Rough figures, taken from calculations and perturbed at random

Calculations on the N_O-Sr_Hf complex in monoclinic HfO2 in P21/c with approximate HSE06 yield a binding energy (positive if they attract) (N_O(-1) + Sr_Hf(-2) → N_O–Sr_Hf(-3)) of -0.62 eV.